Machine-learning estimates, not calculations

At the estimated r²SCAN+rVV10 level, Im-3m W(110) on R-3m RbDyO2(10-14) (remark: this method failed a lab check: work of separation) shows a work of separation of 1.33 J/m².
According to estimated r²SCAN+rVV10, a P4/mmm FePd (101)/Fm3̄m Au (111) junction has a work of separation of 2.8 J/m².
According to estimated r²SCAN+rVV10, AgMg (110) deposited on NiGe (210) (remark: this method has passed no lab check, and failed one on pairs that react) has a work of separation of 2.09 J/m².
At the estimated r²SCAN+rVV10 level, a R3̄m PdCoO₂ (011̄5)/I4̄2d CuGaTe₂ (110) junction (remark: this method failed a lab check: work of separation) shows a work of separation of 1.47 J/m².